Task: estimate the ML-r2SCAN shifted to the HSE06 gap + SOC result for Ag₂Cl₆LaRb (R3).
Answer: direct absorption at 589 nm 0.0 per μm

Q: What does ML-r2SCAN shifted to the HSE06 gap give for InIr₃O₈Tl₄ (R3m)?
A: The direct absorption at 589 nm is 3.5 per μm.

Task: estimate the ML-r2SCAN+U shifted to the HSE06 gap result for AcBiCr₂O₆ (R3).
Answer: direct absorption at 589 nm 0.0 per μm

Q: What does ML-r2SCAN+rVV10 shifted to the HSE06 gap give for AgLuSe₃Sr (Cmcm)?
A: The direct absorption at 589 nm is 0.0 per μm.

Task: estimate the ML-r2SCAN shifted to the HSE06 gap result for N₂O₆Sn (P2₁3).
Answer: direct absorption at 589 nm 0.0 per μm

Q: What does ML-r2SCAN+U shifted to the HSE06 gap give for Mg₂MnO₃ (Immm)?
A: The direct absorption at 589 nm is 0.0 per μm.

Task: estimate the ML-r2SCAN shifted to the HSE06 gap result for GaO₂SY (Fm3̄m).
Answer: direct absorption at 589 nm 0.0 per μm

Q: What does ML-r2SCAN+rVV10 shifted to the HSE06 gap give for Tl2CaPbCl6 (I4/m)?
A: The direct absorption at 589 nm is 0.0 per μm.

Q: What does ML-r2SCAN+U shifted to the HSE06 gap give for CaTeTi8(AsO4)12 (R-3)?
A: The direct absorption at 589 nm is 0.0 per μm.

Q: What does ML-r2SCAN+rVV10 shifted to the HSE06 gap give for C₁₁H₁₄AuCl₄NOS (P1̄)?
A: The direct absorption at 589 nm is 0.0 per μm.

Task: estimate the ML-r2SCAN+rVV10 shifted to the HSE06 gap result for ordered Sr₁.₅Ca₁.₅In₂Cl₂O₅ (P3).
Answer: direct absorption at 589 nm 0.0 per μm

Q: What does ML-r2SCAN shifted to the HSE06 gap give for Li₄Na₃O₈Tl₉ (C2/m)?
A: The direct absorption at 589 nm is 5.6 per μm.

Task: estimate the ML-r2SCAN+rVV10 shifted to the HSE06 gap result for H₁₀MgOSi₁₂ (Fd3̄m).
Answer: direct absorption at 589 nm 0.0 per μm

Q: What does ML-r2SCAN+U shifted to the HSE06 gap give for Al₂LiMo₃O₈ (R3̄m)?
A: The direct absorption at 589 nm is 0.0 per μm.

Task: estimate the ML-r2SCAN shifted to the HSE06 gap result for Bi₃CuO₆ (P2/m).
Answer: direct absorption at 589 nm 13.4 per μm

Q: What does ML-r2SCAN shifted to the HSE06 gap give for Ba₃CaGeN₄ (P2₁2₁2₁)?
A: The direct absorption at 589 nm is 0.0 per μm.

Task: estimate the ML-r2SCAN shifted to the HSE06 gap + SOC result for BF₂InMg₂O₄ (Pbca).
Answer: direct absorption at 589 nm 0.0 per μm

Task: estimate the ML-r2SCAN+rVV10 shifted to the HSE06 gap result for ordered Ba₂.₂₅Sr₀.₇₅As₂ (C2).
Answer: direct absorption at 589 nm 13.4 per μm

Q: What does ML-r2SCAN+rVV10 shifted to the HSE06 gap give for AgCl₈Li₄Na₃ (R3̄m)?
A: The direct absorption at 589 nm is 0.0 per μm.

Q: What does ML-r2SCAN shifted to the HSE06 gap give for HgPtTeO6 (P312)?
A: The direct absorption at 589 nm is 0.0 per μm.

Task: estimate the ML-r2SCAN+rVV10 shifted to the HSE06 gap result for ordered CsTaI₁.₅Br₄.₅ (I4/mmm).
Answer: direct absorption at 589 nm 0.1 per μm

Task: estimate the ML-r2SCAN+rVV10 shifted to the HSE06 gap result for C22H16F6N4O8S2Ta (P-1).
Answer: direct absorption at 589 nm 0.0 per μm

Q: What does ML-r2SCAN shifted to the HSE06 gap give for CuK₂O₃ (P6₃/mcm)?
A: The direct absorption at 589 nm is 0.1 per μm.

Q: What does ML-r2SCAN shifted to the HSE06 gap give for Ag₆BiSe₈V (P4̄2m)?
A: The direct absorption at 589 nm is 17.7 per μm.